Properties predicted by machine learning (not simulated directly):

[ML-r2SCAN] Li5NaIn4Sc2Te12 [C2]: bulk modulus = 27.3 GPa
[ML-HSE06] trigonal TlPt2Se3 [P-3m1], N-on-Se substitution (remark: further charges may be stable): (+/0) thermodynamic transition level above the valence band edge = 0.02 eV